Estimated by a model fitted to DFT

Within surrogate r2SCAN, Pd atom at an interstitial site [0] in HfO2 (polar orthorhombic) is found to have a migration enthalpy of 1.21 eV.